# Estimates from a network trained on simulations for possibly hypothetical materials (not calculations)

Mg3Al2Ga8Sn3As2P14 (C2/m) was studied in ML-r2SCANh, where its predicted electronic band gap equals 1.90 eV.

Gd<sub>3</sub>Si<sub>2</sub>B<sub>12</sub> (Cmmm, #65) was studied in ML-DFT (r2SCAN), where its predicted electronic band gap equals 0.00 eV.

Ag<sub>4</sub>PtS<sub>2</sub>F<sub>4</sub> (P4/mnc, #128) was studied in ML-r2SCAN+rVV10, where its predicted electronic band gap equals 0.83 eV.

Ge<sub>2</sub>SbSe<sub>3</sub> (P2<sub>1</sub>/m, #11) was studied in ML-r2SCAN+rVV10, where its predicted electronic band gap equals 0.00 eV.

Within ML-DFT (r2SCAN), Sr3Pd4Al4 (Cmcm) is found to have a predicted electronic band gap of 0.00 eV.

Within ML-r2SCAN+rVV10, Ca2Sn3BiSb (C2/m) is found to have a predicted electronic band gap of 0.00 eV.

Sc<sub>2</sub>SiTe<sub>5</sub> (C2/m, #12) was studied in ML-r2SCAN+rVV10, where its predicted electronic band gap equals 0.33 eV.

Within ML-DFT (r2SCAN), W4Pt5Cu (P4/mmm) is found to have a predicted electronic band gap of 0.00 eV.

Within ML-DFT (r2SCAN), ScMg3Ag (Pnma) is found to have a predicted electronic band gap of 0.00 eV.

Within ML-r2SCAN+rVV10, C<sub>8</sub>H<sub>20</sub>N<sub>2</sub>O<sub>4</sub> (P-1, #2) is found to have a predicted electronic band gap of 5.53 eV.

TiV<sub>11</sub>Te<sub>2</sub>S<sub>12</sub> (P4/mnc, #128) was studied in ML-rev-vdW-DF2, where its predicted electronic band gap equals 0.00 eV.

Within ML-r2SCAN+rVV10, MoPt<sub>3</sub>P<sub>5</sub> (molybdenum platinum phosphide) (P3m1, #156) is found to have a predicted electronic band gap of 0.00 eV.

Within ML-r2SCAN+rVV10, RbCrVI<sub>6</sub> (rubidium chromium vanadium iodide) (P312, #149) is found to have a predicted electronic band gap of 0.58 eV.

the Sc-Hf-Co compound ScHf<sub>3</sub>Co<sub>4</sub> (Pmmm, #47) was studied in ML-DFT (r2SCAN), where its predicted electronic band gap equals 0.00 eV.

Mn2BiGa3S8 (P1) was studied in ML-r2SCAN+rVV10, where its predicted electronic band gap equals 1.74 eV.

Within ML-DFT (r2SCAN), Li10Rh2H7 (Pmm2) is found to have a predicted electronic band gap of 0.00 eV.

Ag<sub>3</sub>AlGeO<sub>5</sub> (P3, #143) was studied in ML-DFT (r2SCAN), where its predicted electronic band gap equals 0.58 eV.

P<sub>2</sub>Te (I-42m, #121) was studied in ML-r2SCAN+rVV10, where its predicted electronic band gap equals 0.00 eV.

Within ML-DFT (LDA), Y2Co5Sn5Ge8 (Fmmm) is found to have a predicted electronic band gap of 0.00 eV.

Within ML-DFT (r2SCAN), BiRh<sub>2</sub>Te<sub>3</sub> (bismuth rhodium telluride) (Pm, #6) is found to have a predicted electronic band gap of 0.00 eV.

Cu<sub>3</sub>Ti<sub>2</sub>TaO<sub>6</sub> (copper titanium tantalum oxide) (C2/m, #12) was studied in ML-r2SCAN+U+rVV10, where its predicted electronic band gap equals 0.06 eV.

the Y-Mg-Ni compound YMg<sub>11</sub>Ni (C2/m, #12) was studied in ML-DFT (r2SCAN), where its predicted electronic band gap equals 0.00 eV.

Within ML-DFT (r2SCAN), the Au-In-Zn compound Au<sub>6</sub>In<sub>2</sub>Zn (P-3m1, #164) is found to have a predicted electronic band gap of 0.00 eV.

Within ML-DFT (r2SCAN), Zr<sub>12</sub>Mn<sub>3</sub>Si<sub>4</sub>Te<sub>2</sub>Se<sub>12</sub> (P4/m, #83) is found to have a predicted electronic band gap of 0.00 eV.